Estimates for ideal, clean interfaces

Crystal	Method	Remark	Work of separation per unit area [J/m2]
Fm-3m Pt(111) on Pm-3m CsPbBr3(110)	estimated r²SCAN+rVV10	this method failed a lab check: work of separation	0.86
body-centered tetragonal Pa (110)/ε-GaSe (0001) junction	estimated r²SCAN+rVV10	this method failed a lab check: work of separation	0.99